Fe2CoBRu2 (Cm)
functional: ML-r2SCAN
interband part of Im ε(ω) at a photon energy of 0.75 eV: 59

MnSb (P4/nmm, no. 129)
functional: ML-r2SCAN+rVV10
magnitude of the spin polarisation of the Fermi-level density of states: 0.8 %

Sn3Bi2Se6 (Cmcm, no. 63)
functional: ML-r2SCAN
reflection dip wavelength λ_dip: 524 nm

MoFeF6 (P2/m, no. 10)
functional: ML-r2SCAN+U shifted to the HSE06 gap
Abbe number: 11.1

VSb3As4O16 (Pm, no. 6)
functional: ML-r2SCAN+U shifted to the HSE06 gap
absorption threshold for vertical transitions at α = 1 μm⁻¹: 2.86 eV

Mg2Cu3SbO6 (C2/m, no. 12)
functional: ML-r2SCAN
widest gap in the phonon density of states: 20 cm⁻¹

LiGe3SbO5 (R3m, no. 160)
functional: ML-r2SCAN+rVV10
atomic volume: 15.4 Å^3/atom

Ag4Hf3Mg (P21/m, no. 11)
functional: ML-r2SCAN
elastic stiffness constant C12: 76 GPa